Machine-learning estimates, not calculations

Task: estimate the estimated HSE06 result for S migration by the interstitial mechanism in GeO2 (P42/mnm) (rutile, charge +2).
Answer: energy barrier for diffusion (excluding formation) 1.57 eV

Q: What does ML-predicted HSE06 give for Si substituting for Sn next to Y in place of one Sn atom in rutile SnO2 (P42/mnm) (remark: shallow levels aren't counted)?
A: The ε(+2/+1) − E_V is 0.06 eV.

Q: What does estimated HSE06 give for a complex of S at a site normally held by O and a vacancy left by a missing Ti atom at nearest-neighbour separation in antiferrodistortive SrTiO3?
A: The complex binding energy for total charge -4 is 0.87 eV.

Q: What does estimated HSE06 give for the Y_Ga substitutional defect directly beside Ga at an interstitial site in wurtzite GaN?
A: The pair binding energy at total charge +3 is 1 eV.

Task: estimate the surrogate HSE06 result for the C_N-S_N pair in β-Si3N4.
Answer: binding energy of the complex formed via C_N(+1) + S_N(+1) → C_N–S_N(+2) -0.28 eV

Task: estimate the ML-HSE06 result for Sb at an Y site next to an extra, interstitial O atom in bixbyite Y2O3 (remark: shallow levels aren't counted).
Answer: +2/0 thermodynamic level below the CBM 4.2 eV

Q: What does ML-predicted HSE06 give for the Al-on-Sn substitution as a nearest neighbour of the Ti-on-Sn substitution in litharge-type SnO (remark: shallow levels aren't counted)?
A: The transition level above valence band (+1/0) is 0.28 eV.

Task: estimate the ML-HSE06 result for a nearest-neighbor pair of a Li interstitial and Zn on the Al site in theta-Al2O3 (C2/m) (remark: shallow levels aren't counted).
Answer: thermodynamic +1/0 level above the valence band 0.38 eV

Q: What does surrogate HSE06 give for Mg at a Zn site beside K substituting for Zn in B4 ZnO (remark: shallow levels aren't counted)?
A: The +1/-1 level, VBM-referenced is 0.26 eV.

Q: What does ML-predicted HSE06 give for Lu on Al's site next to interstitial H in zinc-blende AlAs?
A: The binding energy (Fermi level at the valence band's top) is 0.35 eV.

Task: estimate the ML-HSE06 result for Na substituting for Si beside Ga substituting for Si in 4H-SiC (P63mc) (remark: shallow levels aren't counted).
Answer: position of the -2/-3 level above the VBM 1.92 eV

Task: estimate the ML-estimated HSE06 result for a nearest-neighbor pair of a Nb_Mo substitution and Fe replacing a Mo atom in 2H-MoS2 (P63/mmc).
Answer: binding energy (positive if they attract) (Fe_Mo(0) + Nb_Mo(-1) → Fe_Mo–Nb_Mo(-1)) -0.13 eV